Machine-learning estimates for materials that may not exist (not calculations).

At the ML-r2SCAN with hybrid band edges level, the GaAs/amorphous HfCaN2 interface (remark: a learned potential made the glass; this method failed a lab check) shows a conduction-band offset ΔEc (HfCaN2 relative to GaAs) of 0.78 eV.

According to ML-r2SCAN with hybrid band edges, amorphous Zr0.7Sr0.3O1.24N0.31 on Si (remark: a learned potential made the glass; this method failed a lab check) has a conduction-band offset ΔEc (Zr0.7Sr0.3O1.24N0.31 relative to Si) of 1.18 eV.